formula; space group; case; theory; remark; result
DyTiN2; P63/mmc; -; ML-r²SCAN; -; shear modulus of elasticity 139 GPa
LaRh2 (110) on a PbTi3O7 (001) substrate, coincidence cell 2; -; -; ML-r2SCAN+rVV10 with HSE06 band edges; this method failed a lab check; electron Schottky barrier 0.61 eV
Hf4PdGa (2 1 0) surface; P4/mcc; -; ML-r²SCAN; -; specific surface energy 2.00 J/m²
La3Tl5; Cmcm; -; ML-r²SCAN; -; ωp 2.41 eV
Ti-Bi-Ta-O glass (cation ratio Ti:Bi:Ta = 84:11:5); -; -; ML-r2SCAN+rVV10; a learned potential made the glass; Young's modulus of elasticity 113 GPa
ordered In0.5Al0.5P; R3m; antisite P on the In sublattice (P_In); ML-r2SCAN with HSE06 band edges; further charges may be stable; donor level (+/0) above Ev 1.21 eV
NaTaO3/LaAlO3 on Ba0.5Pb0.5TiO3(001); -; -; an ML model of a dielectric-dependent hybrid+SOC; this method failed a lab check; valence band offset of NaTaO3 with respect to LaAlO3 -0.22 eV
CaAu5 contact to α-Ga2O3 (0001); -; -; ML-r²SCAN; -; interface energy E_int -0.43 J/m²
stannite Ag2ZnSnTe4; -; neutral Te vacancy (V_Te), tellurium-rich environment; ML-r2SCAN+rVV10; -; defect formation enthalpy ΔHf 1.53 eV
NiGa contact to GaN (000-1); -; -; ML-r2SCAN with HSE06 band edges; this method failed a lab check; electron Schottky barrier 0.79 eV
Ag2RhBi; Amm2; -; ML-r2SCAN+rVV10; -; ωp 4.41 eV
MgCuBi6; P-6m2; -; ML-r²SCAN; -; shear modulus of elasticity 7.5 GPa
Ac2ZnIn; Fm-3m; -; ML-r²SCAN; -; formation energy -0.42 eV atom⁻¹
BaBeP2O7; P-1; -; ML-r²SCAN; -; estimated energy band gap 6.56 eV
Au2SeS4; P21/m; Au and S on each other's sites, charge: 0; ML-r²SCAN; -; ΔE for site exchange of a nearby atom pair 1.72 eV
HfZr4N4; I4/m; -; ML-r2SCAN+rVV10; -; formation energy -1.81 eV atom⁻¹
V3Pt contact to β-Ga2O3 (001); -; -; ML-r²SCAN; -; interface energy E_int 0.44 J/m²
Ni (100)/ML GaSe contact; -; -; ML-r2SCAN+rVV10; -; work per unit area to rigidly separate the interface 1.13 J/m²
BaAgScSe3; P21/m; substitutional La on the Ba site (La_Ba); ML-DD-RSH-CAM; further charges may be stable; donor level (+/0) above Ev 1.69 eV
In0.25Al0.125Ga0.625N/AlGaN (Al fraction 0.0625) interface on GaN(10−10); -; -; ML-HSE06+SOC; this method failed a lab check; conduction band offset of Al0.0625Ga0.9375N with respect to In0.25Al0.125Ga0.625N 0.52 eV
Y3WIn3Sn2; P-62m; -; ML-r²SCAN; -; shear modulus of elasticity 41.3 GPa
KYSnBr6; P-31c; -; ML-r2SCAN+rVV10; -; CBM effective mass 3.5 m₀
Mo2N contact to CdZnTe2 (001); -; -; ML-r2SCAN with HSE06 band edges; this method failed a lab check; electron Schottky barrier 0.77 eV
LuNbO3; Pbcm; -; ML-r²SCAN; -; formation energy -3.30 eV atom⁻¹